# Estimates from a network trained on simulations for possibly hypothetical materials (not first-principles results)

an ML model of the study of a defect (r2SCAN, against HSE06's band edges) predicts that Al on C's site in C (Fd-3m) (remark: further charges may be stable) has an E_form (mid-gap Fermi level, growth conditions favoring the defect) of 6.50 eV.
ML-r2SCAN+rVV10 gives amorphous P40Se23Ga19Hf18 oxide (remark: a learned potential made the glass) a per-atom formation energy of -2.31 eV per atom.